Estimated by a model fitted to DFT

Within surrogate HSE06, In_Si with a neighbouring V_Si in the -1 charge state in SiC (space group F-43m) (3C) is found to have a kinetic barrier to long-range diffusion of 5.25 eV.